Properties predicted by machine learning.

ML-HSE06 run on orthorhombic Ca23PdZr4O32 (Cmmm) finished: predicted band gap = 3.06 eV
ML-HSE06 run on triclinic CuRb2O3I (P1) finished: predicted band gap = 2.68 eV